Note: every value here is a machine-learned estimate of the named method's result; none was calculated or measured. Some random noise has been added.

Question: For a complex of interstitial N and interstitial Co in C-type Sc2O3, what is the E_bind (isolated defects minus complex) for neutral pair from neutral constituents in ML-predicted HSE06? Answer: 4.7 eV.
The ML-predicted r2SCAN result for the impurity-modified work of separation of the Ga(010)/CoSi(001) junction incorporating 3.1 atoms/nm² of Cl (remark: not checked against measurements) is about 1.35 J/m2.
For the work of separation of Au(001) on NaCl(110) with H at an areal density of 9.1 nm^-2 where the two meet (remark: not checked against measurements), ML-predicted r2SCAN yields 0.11 J/m2.
For a system consisting of the vacancy-nickel pair (VO–NiAl) in θ-Al2O3 (C2/m, no. 12), the ML-predicted HSE06 complex binding energy (neutral defects, positive if bound) is 2.4 eV.
Modelling an interface between Ni3Sb and Si(001) containing a substitutional Sn atom (remark: an idealized interface) with ML-predicted r2SCAN, one finds that the segregation energy per dopant atom is about -0.20 eV.
The ML-predicted r2SCAN value of the interface segregation energy for the Nb_i defect at the interface that Si(001) forms with Zn (remark: an idealized interface) is -0.8 eV.
The work of separation after relaxation for the Pt(001)/RuO2(110) stack with 5.1e14 atoms/cm² of B between the layers (remark: not checked against measurements), according to ML-predicted r2SCAN, is 1.6 J/m2.
The entry for an interstitial W atom at the interface of SiGe(110) with an overlayer of Ni2Si (remark: an idealized interface) records the ML-predicted r2SCAN dopant segregation energy (best interface site relative to the semiconductor interior, negative if the interface is preferred) as -2.9 eV.
ML-predicted HSE06 predicts the binding energy (positive if they attract) (between neutral defects) for the Br–Sc complex (Br<sub>Ge</sub>–Sc<sub>i</sub>) in zinc blende Si<sub>0.5</sub>Ge<sub>0.5</sub> (chemically ordered alloy) to be 2.4 eV.
When a layer of In(101) on a substrate of α-cristobalite-structured SiO2(101) with 8.6 F atoms per square nanometre sandwiched between them (remark: this method failed a lab check: a work of adhesion's change between two substrates) is treated with ML-predicted r2SCAN+rVV10, the relaxed adhesion energy (work per area to split the interface, minimized over which surface keeps the impurity) is 0.4 J/m2.
For the dopant segregation energy (best interface site relative to the semiconductor interior, negative if the interface is preferred) for Sb on the Si sublattice at the boundary between Si(001) and a film of W (remark: an idealized interface), the ML-predicted r2SCAN value is about -0.80 eV.
Density functional theory with ML-predicted r2SCAN+rVV10 puts the relaxed separation work for Sb(0001) on S-terminated Ti2SC(0001) with 1.4e15 Cl atoms per square centimetre between them (remark: this method has passed no lab check, and failed one on pairs that react) at about 0.56 J/m2.
